Surrogate-model predictions

Compound; Space group; Case; Method; Remark; Result
fcc Pt; -; Bi_Pt + V_Pt complex; ML-estimated r2SCAN; -; activation energy for migration 1.64 eV
tetragonal SrTiO3; -; Al on Ti's site next to Y on Sr's site; estimated HSE06; -; binding energy for all-neutral constituents 2.95 eV
α-Al2O3; R-3c; Nb_Al-Y_Al pair; estimated HSE06; shallow levels aren't counted; transition level for -1/-2 relative to the VBM 7.52 eV
zinc-blende ZnSe; -; interstitial Ta atom with charge +5; ML-estimated r2SCAN; -; diffusion barrier 2.08 eV
2H-MoS2; P63/mmc; complex of a single Ni atom replacing Mo and a single Fe interstitial at nearest-neighbour separation; ML-HSE06; -; binding energy (positive if they attract) (Ni_Mo(-2) + Fe_i(+1) → Ni_Mo–Fe_i(-1)) 1.9 eV
monoclinic ZrO2; P21/c; interstitial Ni with an interstitial H atom as its nearest neighbour; ML-estimated HSE06; -; binding energy of the complex formed via H_i(+1) + Ni_i(+2) → H_i–Ni_i(+3) -0.18 eV
hexagonal GaN; -; substitutional Si on the N site next to Y at a site normally held by Ga; surrogate HSE06; -; pair binding energy at total charge -1 -0.36 eV
rutile TiO2; -; complex of an Al_Ti substitution and a Cr interstitial; ML-predicted HSE06; -; binding energy of the pair in charge state +2 0.53 eV
diamond cubic Si; Fd-3m; F_Si-Ge_Si complex; ML-estimated HSE06; -; binding energy of the neutral pair 0.49 eV
beta-Ga2O3; -; substitutional La on the Ga site next to the Ga monovacancy; estimated HSE06; shallow levels aren't counted; (-2/-3) level measured from the valence band maximum 2.28 eV
InGaZnO4; P2/m; Be_In-Co_i pair, an ordered alloy; ML-estimated HSE06; shallow levels aren't counted; (+1/0) level measured from the valence band maximum 2.68 eV
baddeleyite-type HfO2; -; nearest-neighbour configuration of the F-on-O substitution and the Nb-on-Hf substitution; ML-estimated HSE06; shallow levels aren't counted; transition level above valence band (+1/0) 4.12 eV